{"formula": "Ba6 Mg7 O29 Sr14 V1", "sg": "I41/amd, tetragonal", "case": "La-on-Sr substitution (La_Sr), under the most favorable growth conditions for the defect", "xc": "ML-r2SCAN with HSE06 band edges", "remark": "further charges may be stable", "formation energy with Fermi level in mid gap [eV]": -0.48}
{"formula": "Mn2Ti7Zr2N9", "sg": "I4/mmm", "case": "(112) surface", "xc": "ML-DFT (r2SCAN)", "work function [eV]": 2.98}
{"formula": "Mn1 Pd8", "sg": "C2/m, monoclinic", "case": "(010) facet", "xc": "ML-DFT (r2SCAN)", "surface energy [J/m2]": 1.71}
{"formula": "Bi1 I7 Ir1 Mg2 Rb2", "sg": "P-1, triclinic", "xc": "ML-r2SCAN+rVV10, without spin-orbit coupling, averaged at 300 K, over all directions", "mean hole mass [mₑ]": 2.19}
{"formula": "Al2 Ba2 Se10 Si3", "sg": "P21/m, monoclinic", "xc": "ML-r2SCAN+rVV10", "electron effective mass [m_e]": 1.00}
{"formula": "Ca2 Ni3 P4 Zn1", "sg": "P-4m2, tetragonal", "xc": "ML-DFT (r2SCAN)", "formation energy [eV/atom]": -0.82}
{"formula": "Hf2RhIrAs2", "sg": "Pm", "case": "interstitial H", "xc": "ML-hybrid DFT (HSE06)", "remark": "further charges may be stable", "transition level above valence band (+1/0) [eV]": 0.51}
{"formula": "Cl3 I1 Li12 O4", "sg": "Im-3m, cubic", "xc": "ML-DFT (r2SCAN)", "electron effective mass [m_e]": 0.50}
{"formula": "Al1 B2 Bi1 O12 Sc2 Sr3", "sg": "P1, triclinic", "xc": "ML-DFT (r2SCAN)", "hole mass [m_e]": 3.9}
{"formula": "Al1 Ni9 Sb2", "sg": "P4/mmm, tetragonal", "xc": "ML-DFT (r2SCAN)", "plasma frequency [eV]": 2.52}
{"formula": "Co1 Ni8 Ti3", "sg": "R3m, rhombohedral", "xc": "ML-DFT (r2SCAN)", "plasma frequency [eV]": 2.28}
{"formula": "Bi6TeO12", "sg": "R-3", "xc": "ML-r2SCAN+rVV10", "remark": "without LO-TO splitting", "highest zone-center phonon [cm-1]": 703}